At the ML-r²SCAN, from the Fermi surface level, K₂Cr₃As₃ [Pm3̄m, No. 221] shows a mean plasma frequency of 2.3 eV.

At the ML-r²SCAN level, Ba2Pd6CuP [R-3m] shows a plasma frequency of 2.0 eV.

According to ML-r²SCAN, ZrTaAs₂Se₂ [Imm2, No. 44] has a plasma frequency of 3.1 eV.

According to ML-r²SCAN, Mg2Ni4CuSb [R3m] has a plasma frequency of 4.8 eV.

At the ML-r²SCAN level, YMg₁₄Cu [P6̄m2, No. 187] shows a plasma frequency of 4.2 eV.

At the ML-r²SCAN level, SmMg₂Pt [Cmcm, No. 63] shows a plasma frequency of 3.7 eV.

At the ML-r²SCAN level, Nb4VMo [P-3m1] shows a plasma frequency of 5.1 eV.

At the ML-r²SCAN level, Ag₆Ir₅Si [Immm, No. 71] shows a plasma frequency of 4.0 eV.

According to ML-r²SCAN, MnCu2SbP [Immm] has a plasma frequency of 3.9 eV.

At the ML-r²SCAN level, Sr₂Pt₃PdAs₄ [P4̄m2, No. 115] shows a plasma frequency of 4.0 eV.

At the ML-r²SCAN level, La₃Mg₃Ga₆Ni₄Pt₈ [P4mm, No. 99] shows a plasma frequency of 3.6 eV.

According to ML-r²SCAN, from the Fermi surface, YLuAl3Pt15 [I4/mcm] has a mean plasma frequency of 3.5 eV.